ML-r²SCAN+U gives BaTbSr2O6 (Cmmm) a theoretical density of 5.7 g/cc. ML-r2SCAN meta-GGA gives GaNi3Ge2Ru6 (Fm-3m) a theoretical density of 11 g/cc. ML-r²SCAN+rVV10 predicts that Zn3GaCo2Ir6 (P2/m) has a theoretical density of 16 g/cc. ML-r²SCAN+rVV10 gives Cs9GaO4 (I4/mcm) a theoretical density of 3.0 g/cc.